# Output of a DFT surrogate

[ML-r²SCAN] amorphous Mg70Si26Ta4 oxynitride with 8% N (remark: a learned potential made the glass): energy of formation (E_form) = -2.74 eV atom⁻¹